Ca₄IrZn in C2/c, #15 by ML-DFT-r2SCAN => intraband plasma frequency 2.7 eV